Surrogate-model predictions

compound & theory & work of separation [J/m²] \\
\hline
Cmcm ZrSi(001) on P4/mmm PdHg(101) & surrogate r²SCAN+rVV10 & 2.65 \\
PtSn (10-10)/TaC (100) stack & surrogate r²SCAN+rVV10 & 1.26 \\